Machine-learning estimates.

[ML-r2SCAN+U] KSrIrWS₆ (F-43m, no. 216): static dielectric constant = 20
[ML-r2SCAN+rVV10] Ca₁₆ZrZn₂Bi₁₂ (P-1, no. 2): estimated band gap = 0.2 eV
[an ML model of a dielectric-dependent hybrid+SOC] Y0.5Bi0.5Al0.75Sc0.25O3/BaSn0.25Ge0.75O3 on AgTaO3(001) (remark: this method failed a lab check): hole barrier from the first layer into the second = 1.0 eV
[ML-r2SCAN+rVV10 with HSE06 band edges] Hf (0001) on CaNb₂O₆ (110) (remark: this method failed a lab check): electron barrier = 0.7 eV